Ru5Rh4 (P63/mcm), Rh and Ru on each other's sites, charge: 0; ML-DFT-r2SCAN; energy to exchange two nearby atoms: -0.11 eV
3C-SiC(110) covered by MoN; ML-DFT-r2SCAN; interface energy: -2.05 J/m²
AcBa₂N₄Ta (Pmn2₁); ML-DFT-r2SCAN; hole mass: 1.48 m_e
O₈Sn₃Zn₂ (C2/m); ML-r²SCAN+U; mean electron mass: 0.255 electron masses
BiCa₂GdO₆ (P2₁/c); ML-DFT-r2SCAN; mean lattice thermal conductivity with one isotope of each element at 300 K by the Boltzmann equation in r2SCAN: 2.38 W/(m K)
Ba₃O₆RhTb (R3̄c); ML-DFT-r2SCAN; electronic permittivity: 4.69
tavorite FFeO₄S (P1̄), for T = 300 K; ML-r²SCAN+U; isotopically pure lattice thermal conductivity: 3.4 W/(m K)
ML ZrNCl in contact with NiSi₂(110); ML-r²SCAN+rVV10 with HSE06 band edges (remark: this method failed a lab check); electron barrier: 0.27 eV
B₆SiTi₄ (Cmmm), neutral missing boron atom, B-rich; ML-DFT-r2SCAN; defect formation energy: 2.21 eV
Si₀.₉₃La₀.₀₇O₁.₀₈₇N₀.₅₈₅ glass; an ML model of a learned potential; density: 2.91 g/cm³
Pb₃Co/a-HfSiO₄ gate stack; ML-DFT-r2SCAN (remark: a learned potential made the glass; this method failed a lab check); effective work function: 4.27 eV
AsC₆Li₂Zn (P6̄m2); ML-DFT-r2SCAN; plasma frequency: 4.75 eV